Estimated by a model fitted to DFT

formula	symmetry	case	theory	remark	result
beta-Si3N4	P63/m	In on Si's site next to a vacancy of Si	ML-estimated HSE06	shallow levels aren't counted	transition level above valence band (-3/-4) 3.58 eV
zircon, ZrSiO4	-	C atom at an interstitial site [+4]	ML-predicted HSE06	-	activation energy for migration 1.85 eV